Surrogate-model predictions for known or invented materials (not first-principles results).

Q: What does ML-r2SCAN meta-GGA give for a-Si:H (48 at.% H, 1.818 g/cm3) (remark: a learned potential made the glass)?
A: The ε<sub>s</sub> is 8.8.

Task: estimate the ML-r2SCAN meta-GGA result for amorphous Co52Ca48 (remark: a learned potential made the glass; the modulus is about 15% above a fully relaxed glass's).
Answer: Young's modulus 36.2 GPa

Q: What does ML-HSE06 + SOC give for the In<sub>0.6875</sub>Al<sub>0.3125</sub>As<sub>0.6875</sub>Sb<sub>0.3125</sub>–In<sub>0.0625</sub>Al<sub>0.1875</sub>Ga<sub>0.75</sub>Sb heterointerface grown on InP(001) (remark: this method failed a lab check)?
A: The hole barrier from In<sub>0.6875</sub>Al<sub>0.3125</sub>As<sub>0.6875</sub>Sb<sub>0.3125</sub> into In<sub>0.0625</sub>Al<sub>0.1875</sub>Ga<sub>0.75</sub>Sb is -0.48 eV.

Q: What does ML-r2SCAN+rVV10 give for hexagonal La(0001) covered by Pt(100) (remark: this method failed a lab check)?
A: The W<sub>sep</sub> is 4.84 J/m^2.